Estimates, from a fitted model

# ML-estimated volume per atom [Å³]; ML-estimated Debye temperature [K]
C1 F1 La1 N2 [P2_1/m, No. 11] 13.3 380
Mg1 O7 Sr2 Ti2 12.0 560
AgCSeO3F3 14.3 180
Eu2 O7 P2 13.6 400
B1 F1 Ni2 O3 9.7 550
NbFeW2O8 11.1 470
F4 H2 K1 O2 V1 12.7 290
Mg1 O6 Sn1 Y2 12.1 520
F3 Fe1 Li4 O4 9.5 510
Cl2 F4 O8 Pd1 Rb2 15.7 200
Ca1 Mo2 Sn20 26 200
AlH5C6Br0.2Cl1.8O 13.8 230
Br1 Cu1 H6 Sn2 16.0 200
Ba2 C2 Pd1 24 190
Ge2 O11 Sr1 W2 13.4 370
As2 Ca2 O2 Zn3 16.6 320
Cl12 S4 Zr1 28 160
Ba9 Ca4 F9 N6 Rb1 21 250
P2 Tm1 19.1 350
Ca2 Ce3 F3 Si1 23 280
Ge5H6C2F2 13.9 240
Ca1 F6 Rb4 21 250
C5 N1 Y12 23 320
SbC2OP9H6S 16.9 240